Estimated by a model fitted to DFT

Task: estimate the ML-estimated r²SCAN+rVV10 result for Fm-3m MgSe(100) on Fm-3m KH(110).
Answer: ideal work of separation (W_sep) 0.59 J/m2

Q: What does ML-estimated r²SCAN+rVV10 give for NbRu(110) (P4/mmm) deposited on ZnCl2(010) (Pna21) (remark: this method failed a lab check: work of separation)?
A: The ideal work of separation (W_sep) is 1.65 J/m2.

Task: estimate the ML-estimated r²SCAN+rVV10 result for MoSi2(101) (I4/mmm) deposited on MoTe2(001) (P21/m).
Answer: ideal work of separation (W_sep) 0.79 J/m2

Q: What does ML-estimated r²SCAN+rVV10 give for Nb4O5(100) (P42/nmc) deposited on AlF3(10-14) (R-3c) (remark: this method failed a lab check: work of separation)?
A: The ideal work of separation (W_sep) is 2.34 J/m2.

Q: What does ML-estimated r²SCAN+rVV10 give for Fm-3m Pt(111) on Pnma Pd3B(110)?
A: The ideal work of separation (W_sep) is 3.58 J/m2.

Q: What does ML-estimated r²SCAN+rVV10 give for K(110) (Im-3m) deposited on Ti5Si3(10-11) (P63/mcm)?
A: The ideal work of separation (W_sep) is 0.92 J/m2.

Task: estimate the ML-estimated r²SCAN+rVV10 result for MoO2(100) (P21/c) deposited on SrHg(110) (Pm-3m).
Answer: ideal work of separation (W_sep) 1.53 J/m2

Q: What does ML-estimated r²SCAN+rVV10 give for V3B4(110) (Immm) deposited on Nb(100) (Im-3m)?
A: The ideal work of separation (W_sep) is 4.62 J/m2.

Q: What does ML-estimated r²SCAN+rVV10 give for P42/mnm IrO2(100) on Pm-3m Ni3Si(100)?
A: The ideal work of separation (W_sep) is 3.25 J/m2.

Task: estimate the ML-estimated r²SCAN+rVV10 result for Fe(100) (Im-3m) deposited on NiSi(111) (Pnma).
Answer: ideal work of separation (W_sep) 4.36 J/m2

Task: estimate the ML-estimated r²SCAN+rVV10 result for Co2B(101) (I4/mcm) deposited on PdCoO2(0001) (R-3m).
Answer: ideal work of separation (W_sep) 4.81 J/m2

Task: estimate the ML-estimated r²SCAN+rVV10 result for CuAl(10-1) (C2/m) deposited on Sr2Ge(010) (Pnma) (remark: this method failed a lab check: work of separation).
Answer: ideal work of separation (W_sep) 1.84 J/m2

Task: estimate the ML-estimated r²SCAN+rVV10 result for RuAl(111) (Pm-3m) deposited on Ti2AlC(0001) (P63/mmc).
Answer: ideal work of separation (W_sep) 5.04 J/m2

Task: estimate the ML-estimated r²SCAN+rVV10 result for YGa2(0001) (P6/mmm) deposited on SrCuAs(11-20) (P63/mmc) (remark: this method failed a lab check: work of separation).
Answer: ideal work of separation (W_sep) 1.93 J/m2

Task: estimate the ML-estimated r²SCAN+rVV10 result for Immm RbO(001) on I-4 ZnGa2Te4(100).
Answer: ideal work of separation (W_sep) 0.3 J/m2

Task: estimate the ML-estimated r²SCAN+rVV10 result for RuB2(110) (Pmmn) deposited on Rh(111) (Fm-3m).
Answer: ideal work of separation (W_sep) 4.55 J/m2